Estimates for ideal, clean interfaces

ML-estimated r2SCAN+rVV10 gives an AgIn5Se8(001) (P-42m)/LaP(100) (Fm-3m) junction a work of separation of 0.79 J/m².
ML-estimated r2SCAN+rVV10 predicts that a NiB(111) (Cmcm)/TiSi(001) (Pnma) junction has a work of separation of 2.76 J/m².
ML-estimated r2SCAN+rVV10 gives P63/mmc Ti2GaC(0001) on Fm-3m InTe(100) a work of separation of 2.97 J/m².
ML-estimated r2SCAN+rVV10 predicts that a TaP(103) (I41md)/SrZnF4(112) (I41/a) junction (remark: this method failed a lab check: work of separation) has a work of separation of 0.82 J/m².
ML-estimated r2SCAN+rVV10 predicts that Al(001) on N-ended TaN(0001) (tungsten carbide structure) (remark: this method has passed no lab check, and failed one on pairs that react) has a work of separation of 4.77 J/m².
ML-estimated r2SCAN+rVV10 predicts that an YSi2(10-11) (P6/mmm)/MgI2(0001) (P-3m1) junction (remark: this method failed a lab check: work of separation) has a work of separation of 0.23 J/m².
ML-estimated r2SCAN+rVV10 gives a Cu2HgGeS4(110) (I-42m)/Si(100) (Fd-3m) junction a work of separation of 1.53 J/m².
ML-estimated r2SCAN+rVV10 gives a SrSn(111) (Cmcm)/MoP(10-10) (P-6m2) junction a work of separation of 1.72 J/m².